Within ML-RPBE, the rhombohedral AsP₃Sc₈Te₃(01-12) surface (space group R-3m) is found to have an adsorption energy of atomic sulfur at the GGA-RPBE level of -2.44 eV. Within ML-r²SCAN, Pr2Hf2Ti3Pt4O21 (space group P1) (remark: without LO-TO splitting) is found to have an ω_max(Γ) of 777 cm⁻¹.